Neural-network predictions for materials that may not exist (not calculations)

ML-r2SCAN run on cubic Pb₃InTe₄ (space group Pm-3m, No. 221) finished: bulk modulus = 42 GPa